Calculated results with some random noise added

Formula & Space group & System & Functional & Remark & Result \\
\hline
monoclinic ordered Hf$_{0.5}$Zr$_{0.5}$O$_2$ & Pc & scandium–silicon complex (Sc$_{\mathrm{Hf}}$–Si$_{\mathrm{Hf}}$), alloy with ordered site occupancy & approximate DFT-HSE06 & - & (0/−1) charge transition level below the CBM 4.27 eV \\
α-quartz silicon dioxide & - & aluminum–potassium complex (Al$_{\mathrm{Si}}$–K$_{\mathrm{i}}$) & approximate DFT-HSE06 & the host may rearrange around Al_Si–K_i(-2); some electrons of Al_Si–K_i(-2) may be the host's own & (0/−2) charge transition level below the CBM 0.69 eV \\
HfO2 & Pca21 & C on O's site next to C on O's site & approximate DFT-HSE06 & the host may rearrange around C_O–C_O(+6); C_O–C_O(+6) may not be converged; C_O–C_O(+4) may not be converged; a level of C_O–C_O may be missing & (+6/+4) charge transition level below the CBM 3.63 eV \\